Properties predicted by machine learning for possibly hypothetical materials (not first-principles results)

## Ta2AlSn4B2 (space group Fddd), (311) surface
ML-r²SCAN+D4 results
surface energy: 1.09 J/m2